Predictions of a model fitted to DFT for known or invented materials (not simulated directly).

ML-r2SCAN+U run on FeSi2Ni7O12 [P-1] finished: bulk modulus = 193 GPa
ML-r2SCAN+rVV10 with HSE06 band edges run on monoclinic Cr2 Li3 Np1 S6 [C2/m, No. 12], S self-interstitial (S(i)) (remark: further charges may be stable) finished: E(+1/0) - E_VBM = 0.42 eV
ML-r2SCAN+rVV10 run on tetragonal Hg1 Mg2 Se3 [I-4m2, No. 119], (001) facet finished: E_vac − E_VBM = 6.22 eV
ML-r2SCAN+rVV10 and PBEsol+U run on ZnAlPSe [Pca21] finished: high-frequency dielectric constant = 7.31
ML-r²SCAN run on orthorhombic Ag3 Bi3 Hf1 S8 [Aea2, No. 41] finished: mh* = 0.41 m₀
ML-r2SCAN with HSE06 band edges run on trigonal Be2 S1 Se1 [P3m1, No. 156], S self-interstitial (S(i)), at the chemical potential limit most favorable to the defect (remark: further charges may be stable) finished: formation energy ΔEf with the Fermi level at the center of the bandgap = 3.74 eV
ML-r²SCAN run on triclinic CaCO3 (calcium carbonate) [P-1, No. 2], T/K = 300 finished: lattice thermal conductivity κ_pure of isotopically pure material = 2.43 W/(m·K)
ML-r²SCAN run on La12ZnGe3 [P4/mmm] finished: elastic shear modulus = 21.6 GPa